| Formula | Symmetry | Case | Functional | Remark | Result |
|---|---|---|---|---|---|
| tetragonal Ba5Li2Se8Ti (120) | P-4, #81 | - | ML-r2SCAN | - | surface energy 0.45 J/m² |
| monoclinic Na8O6Ti | Cc, #9 | - | ML-HSE06 | - | estimated energy band gap 3.69 eV |
| orthorhombic Ni2PtSi6 | Immm, #71 | - | ML-r2SCAN | - | Drude plasma energy ħΩ_p 5.05 eV |
| phosphorus silicon germanium zinc oxide glass (P0.41Si0.24Ge0.25Zn0.1O2.105) | - | - | ML-r2SCAN+rVV10 | a learned potential made the glass | density ρ 2.96 g/cm^3 |
| rhombohedral F6GaTa | R-3, #148 | - | ML-r2SCAN | - | elastic shear modulus 5.9 GPa |
| orthorhombic La3O7V | Pnma, #62 | - | ML-r2SCAN | - | conduction-band effective mass 9.7 m_e |
| trigonal Ge2Rh2Zn | P-3m1, #164 | - | ML-r2SCAN | - | Drude plasma energy ħΩ_p 5.28 eV |
| Ga3Br2O2F11 | P21/c | (101) surface | ML-r2SCAN+rVV10 | - | ionization potential (IP) 8.36 eV |
| monoclinic LiNa2Np3S6 | C2/m, #12 | temperature: 300 | ML-r2SCAN | - | Tr(κ_L)/3 of the isotopically pure material at 300 K (BTE, r2SCAN functional) 2.37 W/(m K) |
| trigonal AlGeMnSi | P-3m1, #164 | - | ML-r2SCAN | - | bulk modulus B_0 111 GPa |
| orthorhombic In2MgNi3 | Imm2, #44 | - | ML-r2SCAN | - | ħω_p (r²SCAN) 4.73 eV |
| RuAl(110)/orthorhombic perovskite-structured CaSnO3(001) | - | - | ML-r2SCAN+rVV10 | this method failed a lab check | ideal work of separation 2.27 J/m² |
| orthorhombic O48Pb15Sn16Te | Imm2, #44 | - | ML-HSE06 | - | estimated energy band gap 1.90 eV |
| orthorhombic Se4SiSn2 | Pnma, #62 | O on the Se site | ML-HSE06 | further charges may be stable | transition level ε(0/−) measured from the VBM 1.48 eV |
| triclinic F44K14Pt7Sr | P-1, #2 | - | ML-DD-r2SCANH with spin-orbit coupling | - | estimated energy band gap 7.65 eV |
| amorphous Fe41B26Si18Nb15 | - | - | ML-r2SCAN | a learned potential made the glass; the modulus is about 15% above a fully relaxed glass's | tensile modulus 197 GPa |
| hexagonal BeO(10-10) on tetragonal GeO2(110) | - | - | ML-r2SCAN+rVV10 | this method failed a lab check | ideal work of separation 0.66 J/m² |
| monoclinic Ba3Ge2S2 | P2/c, #13 | - | ML-r2SCAN+rVV10 | - | elastic shear modulus 18.9 GPa |
| orthorhombic GeSi2 (110) | Imma, #74 | from the bulk band edges | ML-HSE06 | - | ionization potential (IP) 5.12 eV |
| B18H14Se | C2/c | - | ML-r2SCAN+rVV10 | - | conduction-band effective mass 3.8 m_e |
| cubic Mo(110) on trigonal CaMg2As2(0001) | - | - | ML-r2SCAN+rVV10 with HSE06 band edges | this method failed a lab check | Φ_Bn 0.45 eV |
| phosphorus zirconium oxide glass (P0.74Zr0.26O2.37) | - | - | ML-r2SCAN+rVV10 | a learned potential made the glass | formation energy per atom -2.69 eV/atom |
| Rh(001)/Al-terminated γ-LiAlO2-structured LiAlO2(101) | - | - | ML-r2SCAN+rVV10 with HSE06 band edges | - | Φ_Bn 3.53 eV |
| Zr3CoN | Cmcm | - | ML-r2SCAN | without LO-TO splitting | highest phonon wavenumber at q = 0 (without LO–TO splitting) 493 cm^-1 |
| LaYZrGe2B | Cm | (001) surface | ML-r2SCAN+rVV10 | - | work function 2.62 eV |
| trigonal Br6CaCeK | P-31c, #163 | - | ML-r2SCAN+U | - | ΔH_f -2.22 eV/atom |
| Ca3Mg2Fe(HfO3)6 | P-1 | at 300 K | ML-r2SCAN+U | - | isotopically pure lattice thermal conductivity 3.9 W/(m K) |
| Hf3Ti6AlFe2N2 | P-3m1 | - | ML-r2SCAN | - | elastic shear modulus 88 GPa |
| crystalline IrSr on a-HfSiO4 | - | - | ML-r2SCAN | a learned potential made the glass; this method failed a lab check | effective metal work function 3.70 eV |
| ZrGa2 contact to 3C-SiC(001) | - | - | ML-r2SCAN | - | specific interfacial energy 2.14 J/m² |
| junction between AlAsP (P content 18.75%) and InGaP (In content 68.75%) grown on GaAs(001) | - | - | ML-HSE06 + spin-orbit coupling | this method failed a lab check | band offset CBM(In0.6875Ga0.3125P) − CBM(AlAs0.8125P0.1875) -0.07 eV |
| monoclinic Fe2SeTe | Pm, #6 | Zn on the Fe site | ML-HSE06 | further charges may be stable | transition level ε(0/−) measured from the VBM 0.61 eV |